ML estimates

| compound | symmetry | system | method | remark | result |
|---|---|---|---|---|---|
| cubic YMo2 intermetallic | Fd-3m, cubic | - | ML-r²SCAN | - | bulk modulus 147 GPa |
| tetragonal HfTi2Ga10 intermetallic | P4/nmm, tetragonal | - | ML-r²SCAN | - | shear modulus 61 GPa |
| MgMnGe2O6 | P21/c | - | ML-HSE | - | predicted band gap 3.0 eV |
| R-3m CdCl2(0001) on Pbam PbZrO3(011) | - | - | ML-r2SCAN+rVV10 with HSE06 band edges | - | valence offset (film less substrate) -2.4 eV |
| triclinic barium zirconium titanium oxide Ba4Zr3TiO12 | P1, triclinic | barium on the zirconium site (Ba_Zr), at the defect's most favorable μ limit | ML-r2SCAN with HSE06 band edges | further charges may be stable | formation energy with Fermi level in mid gap 3.1 eV |
| Rb14Zn2O9 | P-3 | Rb migration by the vacancy mechanism, charge: 1, path: the easiest | ML-HSE06 on a learned potential's paths | - | migration barrier 0.4 eV |
| monoclinic BaSiSe3 | C2/m, monoclinic | arsenic atom occupying a silicon lattice site (As_Si) | ML-HSE | further charges may be stable | transition level above valence band (+1/0) 1.2 eV |
| Ca3Ga2Si3O12 garnet | - | evaluated at temperature T = 300 K | ML-r²SCAN | - | isotopically pure lattice thermal conductivity 8 W/(m K) |
| monoclinic rubidium bismuth oxide RbBiO4 (010) | P2/c, monoclinic | - | ML-r²SCAN | - | surface energy 0.2 J/m² |
| monoclinic Li20Pu15Pa5Se16S24 (33-1) | Cc, monoclinic | from the bulk band edges | ML-HSE | - | ionization energy 4.1 eV |
| tetragonal lanthanum nickel gallium oxide La4NiGa3O12 | I4/mmm, tetragonal | - | ML-r2SCAN+U | - | electron effective mass 3 electron masses |
| monoclinic calcium bismuth oxide Ca2BiO5 | P2_1/c, monoclinic | - | ML-HSE | - | predicted band gap 2.5 eV |
| orthorhombic barium cobalt plutonium sulfide BaCoPuS3 (010) | Cmcm, orthorhombic | - | ML-r²SCAN | - | work function 1.9 eV |
| WSSe monolayer (Se side down)/In(001) interface | - | - | ML-r2SCAN+rVV10 with HSE06 band edges | this method failed a lab check | electron barrier 0.8 eV |
| a-Ge47Sb8Te39Se6 | - | - | ML-r2SCAN+rVV10 | a learned potential made the glass | formation energy 0.1 eV/atom |
| BiScO3/KTaxNb1−xO3 (x = 0.25) interface (substrate: CaHfO3(001)) | - | - | an ML model of a dielectric-dependent hybrid + spin-orbit coupling | this method failed a lab check | hole barrier from the first layer into the second 0.7 eV |